Q: What does ML-r²SCAN+rVV10, averaged at 300 K give for Ge2 Hf2 Mo3 O16 (space group C2/m, #12)?
A: The average hole effective mass is 6.7 mₑ.

Task: estimate the ML-r²SCAN+rVV10 result for Sn$_{18.1}$In$_{16.6}$Ge$_{1.4}$O$_{63.9}$ glass (remark: a learned potential made the glass).
Answer: formation energy E$_{f}$ -1.77 eV per atom

Task: estimate the ML-r²SCAN result for a (111) slab of Bi1 La3 O6 (space group Ia$\bar{3}$, #206).
Answer: IP 4.50 eV

Task: estimate the ML-r²SCAN+rVV10 with HSE06 band edges result for the tetragonal LaOBr(001)/zircon-type TaBO$_{4}$(110) heterojunction.
Answer: valence band offset (LaOBr relative to TaBO$_{4}$) 1.71 eV

Task: estimate the ML-r²SCAN result for a (211) slab of Ag1 Ni2 Pd1 (space group Fm$\bar{3}$m, #225).
Answer: work function Φ 4.43 eV

Q: What does ML-r²SCAN give for Ag1 Rb2 Se3 (space group C2/m, #12)?
A: The formation energy from the elements is -0.75 eV per atom.

Q: What does ML-r²SCAN give for a (310) slab of Fe1 Ge4 Mn1 (space group I4/m, #87)?
A: The work function Φ is 4.44 eV.

Q: What does ML-HSE give for Ba2ScGaS5 (space group Cmc21)?
A: The estimated bandgap energy is 2.72 eV.